Surrogate-model predictions

monoclinic HfO2 (P21/c), K on Hf's site next to Si on O's site | surrogate HSE | binding energy of the complex ((K_Hf–Si_O)^3- formed from K_Hf^3- + Si_O^0, energy released on pairing) 1.21 eV
4H-SiC (P63mc), B on Si's site next to interstitial Cl | ML-estimated HSE | binding energy of the complex (E_F = E_v + E_g/2, energy released on pairing) 1.86 eV